ML estimates (not first-principles results)

When a film of PtSn2 on SiGe (110) is calculated with ML-r2SCAN, the interface energy is 0.69 J/m².

We ran ML-r2SCAN on a film of Pd2Ge on zinc selenide (001) and found that its interface energy is 1.18 J/m².

We ran ML-r2SCAN on a film of dinickel silicide on aluminum nitride (10-10) and found that its interface energy is 2.38 J/m².

When a film of thulium on InAlAs2 (001) is calculated with ML-r2SCAN, the interface energy is -2.86 J/m².

When a film of HfIr3 on zinc selenide (110) is calculated with ML-r2SCAN, the interface energy is 0.96 J/m².

We ran ML-r2SCAN on a film of La2Ni3 on zinc sulfide (110) and found that its interface energy is -2.24 J/m².

We ran ML-r2SCAN on a film of MgRh on cadmium sulfide (000-1) and found that its interface energy is -0.14 J/m².

When TaC on Ga2AsP(110) is calculated with ML-r2SCAN, the interface energy is 1.12 J/m².

We ran ML-r2SCAN on a film of AuGa2 on gallium arsenide (100) and found that its interface energy is 0.77 J/m².

When a film of TiCo2Ga on c-BN (110) is calculated with ML-r2SCAN, the interface energy is 3.66 J/m².

We ran ML-r2SCAN on a film of lanthanum on AlGaSb2 (001) and found that its interface energy is -3.19 J/m².

We ran ML-r2SCAN on Ho on GaN(10-10) and found that its interface energy is -2.87 J/m².

We ran ML-r2SCAN on a film of ScSn2 on 4H-SiC (000-1) and found that its interface energy is 1.22 J/m².

We ran ML-r2SCAN on YZn on diamond(001) and found that its interface energy is 2.73 J/m².

We ran ML-r2SCAN on a film of MoIr3 on aluminum arsenide (001) and found that its interface energy is 1.11 J/m².

We ran ML-r2SCAN on a film of ZrRh3 on H-terminated diamond (111) and found that its interface energy is 0.88 J/m².

We ran ML-r2SCAN on a film of scandium arsenide on 4H-SiC (0001) and found that its interface energy is 2.02 J/m².

When a film of Ti3Pd5 on gallium nitride (0001) is calculated with ML-r2SCAN, the interface energy is 0.85 J/m².

We ran ML-r2SCAN on a film of TaIr3 on indium arsenide (110) and found that its interface energy is 1.44 J/m².

When a film of Au2Bi on AlGaN2 (10-10) is calculated with ML-r2SCAN, the interface energy is 1.44 J/m².

We ran ML-r2SCAN on a film of ZrPt3 on zinc telluride (110) and found that its interface energy is 1.10 J/m².

We ran ML-r2SCAN on a film of HfGe on gallium nitride (0001) and found that its interface energy is 0.42 J/m².

We ran ML-r2SCAN on ScB2 on 4H-SiC(000-1) and found that its interface energy is 0.82 J/m².

We ran ML-r2SCAN on a film of zirconium monogermanide on zinc sulfide (110) and found that its interface energy is -0.15 J/m².

We ran ML-r2SCAN on Ni2Si on GaAs(110) and found that its interface energy is 1.44 J/m².

When a film of Er5Si3 on silicon (110), with interfacial Ge is calculated with ML-r2SCAN, the interface energy is 0.45 J/m².

We ran ML-r2SCAN on a film of europium disilicide on β-Ga2O3 (001) and found that its interface energy is -1.78 J/m².

We ran ML-r2SCAN on a film of lanthanum dihydride on aluminum antimonide (110) and found that its interface energy is -0.27 J/m².

When a film of CuAl on aluminum antimonide (001) is calculated with ML-r2SCAN, the interface energy is 1.09 J/m².

We ran ML-r2SCAN on a film of titanium digermanide on 4H-SiC (000-1) and found that its interface energy is 1.63 J/m².

We ran ML-r2SCAN on a film of chromium on Cd2SeTe (001) and found that its interface energy is 1.58 J/m².

When a film of ErGa3 on Ga2AsSb (001) is calculated with ML-r2SCAN, the interface energy is 0.31 J/m².